Machine-learning estimates, not calculations

{"formula": "ZnO", "sg": "P63mc", "case": "Ge on Zn moving with a neighbouring V_Zn, q = -2, wurtzite", "xc": "estimated r2SCAN", "kinetic barrier to long-range diffusion [eV]": 1.31}